# Estimates from a network trained on simulations for possibly hypothetical materials (not calculations)

ML-r2SCAN+rVV10 predicts that a (101)-oriented MnCs4S4 surface (P42/nmc, No. 137) has a specific surface energy of 0.27 J m⁻².

ML-DFT (r2SCAN) predicts that a (021)-oriented WRu3C4 surface (Cmmm, No. 65) has a specific surface energy of 2.06 J m⁻².

ML-DFT (r2SCAN) gives a (010)-oriented KPO3NH3 surface (P21/c, No. 14) a specific surface energy of 0.36 J m⁻².

ML-DFT (r2SCAN) gives the (105) surface of La2AgO4 (I4/mmm) a specific surface energy of 0.89 J m⁻².

ML-DFT (r2SCAN) predicts that a (10-1)-oriented Sc4KO6 surface (P21/m, No. 11) has a specific surface energy of 0.72 J m⁻².

ML-DFT (r2SCAN) gives a (10-1)-oriented NbNdCu2O6 surface (Pc, No. 7) a specific surface energy of 1.12 J m⁻².

ML-r2SCAN+rVV10 gives a (001)-oriented TiHfS4 surface (P2/m, No. 10) a specific surface energy of 0.19 J m⁻².

ML-DFT-PBEsol predicts that a (101)-oriented Pb3Pd3FeMn2 surface (Pnma, No. 62) has a specific surface energy of 0.95 J m⁻².

ML-r2SCAN+rVV10 gives a (011)-oriented YCl3 surface (Cmcm, No. 63) a specific surface energy of 0.22 J m⁻².

ML-DFT (r2SCAN) predicts that a (131)-oriented BaV5 surface (Cmmm, No. 65) has a specific surface energy of 0.90 J m⁻².

ML-DFT (r2SCAN) predicts that the (011) surface of ZnInSiAs3 (C222) has a specific surface energy of 0.68 J m⁻².

ML-DFT (r2SCAN) predicts that a (100)-oriented Ru3Cr surface (Pmma, No. 51) has a specific surface energy of 2.54 J m⁻².